# Output of a DFT surrogate for real and hypothetical materials (not first-principles results)

- SbAsO$_{3}$ (P2$_{1}$/c), vanadium-on-arsenic substitution: ML-HSE06 hybrid DFT (remark: further charges may be stable) E(0/-) - E$_{VBM}$ 3.33 eV
- RhTe$_{2}$–single-layer PbI$_{2}$ interface: ML-r2SCAN+rVV10 unrelaxed work of separation W$_{sep}$ 0.21 J/m^2
- ordered Mg$_{0.5}$Zn$_{0.5}$Sb (P2$_{1}$/c): ML-r2SCAN meta-GGA E$_{f}$ -0.21 eV/atom
- PtMo$_{2}$Fe$_{17}$Zr (R$\bar{3}$m): ML-r2SCAN meta-GGA plasma frequency 2.68 eV
- Au$_{2}$SnCl$_{8}$ (P2$_{1}$/c): ML-r2SCAN meta-GGA E$_{f}$ -0.72 eV/atom
- glassy 49.7SnO$_{2}$–42.2ZnO–8.1In$_{2}$O$_{3}$ (mol%): ML-r2SCAN+rVV10 (remark: a learned potential made the glass) ΔE$_{form}$ -1.70 eV/atom
- glassy 77La$_{2}$O$_{3}$–23HfO$_{2}$ (mol%): ML-r2SCAN with HSE06's shift (remark: a learned potential made the glass; this method failed a lab check) estimated optical band gap (Tauc) 4.99 eV
- Si$_{9}$Ge$_{12}$At$_{4}$Pb$_{5}$(103) (I$\bar{4}$2m): ML-r2SCAN+rVV10 IP 4.71 eV